Values estimated by a neural network for real and hypothetical materials (not calculations).

We ran ML-r2SCAN+rVV10 on Cs1 Pm1 Te3 Zn1 (space group Cmcm, #63) (300 K) and found that its isotopically pure lattice thermal conductivity is 1.0 W/(m K). When BeO(10-10) [P63mc] covered by BN(110) [F-43m] is calculated with ML-r2SCAN+rVV10 (remark: this method failed a lab check), the work of separation is 0.7 J/m². When Ca1 Sr4 Tc2 Te12 (space group R-3m, #166) is calculated with ML-DFT (r2SCAN), the estimated band gap is 0.0 eV. We ran ML-hybrid DFT (HSE06) on O15 Sr4 Ti5 Y1 (space group C2/m, #12) and found that its estimated band gap is 0.0 eV. When amorphous Fe44Co41B15 alloy is calculated with ML-DFT (r2SCAN) (remark: a learned potential made the glass), the formation energy is 0.0 eV/atom. When the NaSbO3/SrHfxTi1−xO3 (x = 0.25) heterojunction, pseudomorphic on YGaO3(001) is calculated with an ML model of a dielectric-dependent hybrid+SOC (remark: this method failed a lab check), the hole barrier from the first layer into the second is -1.0 eV. When the (0 1 0) face of K(OH)2·H2O (space group Pmc21, #26) (from the bulk band edges) is calculated with ML-hybrid DFT (HSE06), the ionization potential is 6.1 eV. When an O vacancy defect in monocalcium silicate (space group P21/m, #11) is calculated with ML-DD-RSH-CAM (remark: further charges may be stable), the transition level above valence band (+1/0) is 5.0 eV. When the GaAs1−xPx (x = 0.8125)/AlAs1−xPx (x = 0.9375) heterojunction, pseudomorphic on GaAs(001) is calculated with ML-HSE06+SOC (remark: this method failed a lab check), the hole barrier from the first layer into the second is 0.7 eV. We ran ML-DFT (r2SCAN) on the (1 0 0) face of zinc diselenide (space group Pa-3, #205) and found that its surface energy is 0.3 J/m2. When amorphous 65.8SiO2–24.8Y2O3–9.4Al2O3 (mol%) is calculated with ML-r2SCAN with HSE06's shift (remark: a learned potential made the glass; this method failed a lab check), the estimated Tauc gap is 6.4 eV. We ran ML-hybrid DFT (HSE06) on a Mg-for-Al substitution in Al4 O8 Si1 (space group C2/m, #12) (remark: further charges may be stable) and found that its transition level above valence band (0/-1) is 0.8 eV. We ran ML-r2SCAN+rVV10 on Ge19H16AuClN2 (space group Cc) and found that its electron effective mass is 0.9 m_e. We ran ML-hybrid DFT (HSE06) on Fr2 I6 Lu1 Na1 (space group Fm-3m, #225) and found that its estimated band gap is 4.4 eV. We ran ML-DFT (r2SCAN) on Ba2LaAu (space group P4mm) and found that its estimated band gap is 0.0 eV. When K2SrCeTe4 (space group P2/m) is calculated with ML-r2SCAN+rVV10, the electron effective mass is 30 m_e. When Ba3 Cd2 Ge3 K1 Nb1 O14 (space group P21, #4) is calculated with ML-DFT (r2SCAN), the shear modulus is 32 GPa. When amorphous Si53Al47 oxynitride with 33% N is calculated with ML-DFT (r2SCAN) (remark: a learned potential made the glass), the formation energy is -2.3 eV/atom. We ran ML-hybrid DFT (HSE06) on a Se-for-P substitution in P4 Sr3 (space group Fdd2, #43) (remark: further charges may be stable) and found that its transition level above valence band (+1/0) is 0.6 eV. We ran ML-r2SCAN+rVV10 with HSE06 band edges on a TaN(100) contact to 1L HfSe2 (remark: this method failed a lab check) and found that its electron barrier is 0.2 eV. When a C-for-N substitution in strontium imide (space group Pnma, #62) (growth conditions giving the lowest defect formation energy) is calculated with ML-r2SCAN with HSE06 band edges (remark: further charges may be stable), the formation energy with Fermi level in mid gap is 2.6 eV. When a dilute Sc dopant in body-centered cubic wolfram is calculated with ML-DFT (r2SCAN), the heat of solution from its element is 0.2 eV. When Ge1 O4 Pm2 Se1 (space group Pbcm, #57) (temperature: 300) is calculated with ML-DFT (r2SCAN), the mean lattice thermal conductivity with one isotope of each element at 300 K by the Boltzmann equation in r2SCAN is 2.6 W/(m K). We ran ML-r2SCAN and HSE06 on Cr4 Cu2 S8 Sc1 (space group R-3m, #166) and found that its static dielectric constant is 14. When the ZnTe/In0.5Ga0.5As0.5Sb0.5 heterojunction, pseudomorphic on InAs(110) is calculated with ML-HSE06+SOC (remark: this method failed a lab check), the hole barrier from the first layer into the second is -0.5 eV. When Hf1 Mg1 O9 W1 Y2 (space group R3, #146) is calculated with ML-DFT (r2SCAN), the formation energy is -3.3 eV/atom. We ran ML-DFT (r2SCAN) on La2 Nb2 O12 Sr1 W1 (space group C2/c, #15) (temperature: 300) and found that its mean lattice thermal conductivity with one isotope of each element at 300 K by the Boltzmann equation in r2SCAN is 1.9 W/(m K). We ran ML-r2SCAN+rVV10 on a learned potential's paths on Se diffusion via vacancies in Pu3 Sc1 Se12 (space group R32, #155) (path: the easiest) and found that its migration barrier is 0.6 eV. When As2 Sr1 Zn1 (space group I4/mmm, #139) is calculated with ML-DFT (r2SCAN), the mean linear thermal expansion at 300 K is 18 ppm/K. We ran ML-hybrid DFT (HSE06) on Pm on Cu's site in Cu2HgSiS4 (space group Pmn21) (remark: further charges may be stable; 4f levels left out) and found that its transition level above valence band (+1/0) is 1.4 eV. When β-Al0.75Ga1.25O3/β-Al1.25In0.5Ga0.25O3 on β-AlGaO3(001) is calculated with an ML model of a dielectric-dependent hybrid+SOC (remark: this method failed a lab check), the electron barrier from the first layer into the second is -0.3 eV. When Na3 O9 Rb2 Tl1 W2 (space group C2/c, #15) is calculated with ML-DFT (r2SCAN), the estimated band gap is 4.3 eV.